A fitted model's guesses:

When NaPuSeS (space group P3121) is calculated with ML-r2SCAN, the electron effective mass m* is 10.7 m_0.